Approximate values from a learned model for materials that may not exist (not simulated directly).

With ML-r²SCAN, we obtain for the (100) surface of LiIr2O4 in Fd-3m an electron work function of 4.7 eV. Calculations on the (001) surface plane of O4 Pd1 Sb1 in Pnc2, No. 30 with ML-r2SCAN+rVV10 yield an electron work function of 6.5 eV. Calculations on the (11-20) surface plane of I7 Os5 Sm6 in P63/mcm, No. 193 with ML-r²SCAN yield an electron work function of 3.7 eV. With ML-r2SCAN+rVV10, we obtain for the (001) surface plane of O2 Sc2 Sr1 in I4/mmm, No. 139 an electron work function of 2.6 eV. Calculations on the (10-15) surface plane of C3 Hf2 Ti1 in P-3m1, No. 164 with ML-r²SCAN yield an electron work function of 4.2 eV. With ML-r²SCAN, we obtain for the (011) surface of ScAu5Zn6 in Immm an electron work function of 4.4 eV. With ML-r²SCAN, we obtain for the (001) surface of ZnIn2Sn in P4/mmm an electron work function of 4.1 eV. Calculations on the (103) surface plane of Be1 Co2 Fe3 in P4/mmm, No. 123 with ML-r²SCAN yield an electron work function of 4.9 eV. With ML-r²SCAN, we obtain for the (100) surface plane of Ta2 Zn1 in Fddd, No. 70 an electron work function of 4.3 eV. With ML-r²SCAN, we obtain for the (010) surface plane of Mn1 Sb2 in Pnnm, No. 58 an electron work function of 4.6 eV. With ML-r2SCAN+rVV10, we obtain for the (210) surface plane of Ag3 Te4 Zr1 in P-43m, No. 215 an electron work function of 5.1 eV. With ML-r2SCAN+rVV10, we obtain for the (11-23) surface of Co2BiTe in P-6m2 an electron work function of 4.4 eV. With ML-r²SCAN, we obtain for the (111) surface of ThCd3 in Pm-3m an electron work function of 3.6 eV. Calculations on the (20-21) surface plane of Te2 Ti6 Zn1 in P-62m, No. 189 with ML-r²SCAN yield an electron work function of 3.7 eV. Calculations on the (001) surface plane of Be3 In1 in P-4m2, No. 115 with ML-r²SCAN yield an electron work function of 4.3 eV. With ML-r²SCAN, we obtain for the (211) surface plane of Fe1 Pd1 Sr1 in Imma, No. 74 an electron work function of 2.8 eV.